ML-r²SCAN gives La12Sn3SbN4 (P1) a room-temperature resistivity of 172 μΩ cm.

ML-r²SCAN predicts that RhSb (P63/mmc) has a room-temperature resistivity of 18.8 μΩ cm.

ML-r²SCAN predicts that ScNb3Cr3Co8 (P-42m) has a room-temperature resistivity of 60 μΩ cm.

ML-r²SCAN gives Hf2Sn (P6_3/mmc) a room-temperature resistivity of 45.6 μΩ cm.

ML-r²SCAN gives Lu2Sc14Bi7SbS8 (I-4m2) a room-temperature resistivity of 57 μΩ cm.

ML-r²SCAN gives BaNiSc2 (Cmcm) a room-temperature resistivity of 83 μΩ cm.

ML-r²SCAN predicts that CaCu9Si4 (I4/mcm) has a room-temperature resistivity of 16.7 μΩ cm.

ML-r²SCAN predicts that YCu8Au4Zn (I4/mcm) has a room-temperature resistivity of 12.9 μΩ cm.

ML-GGA-PBEsol predicts that Sc5Cu4B12Rh5 (Pbam) has a room-temperature resistivity of 68 μΩ cm.

ML-PBEsol + spin-orbit coupling gives SrY2C5 (Imm2) a room-temperature resistivity of 41.7 μΩ cm.

ML-r²SCAN predicts that Pd2TiGe (I4/mmm) has a room-temperature resistivity of 60 μΩ cm.

ML-GGA-PBEsol predicts that Ti5CSi4 (R-3m) has a room-temperature resistivity of 28.9 μΩ cm.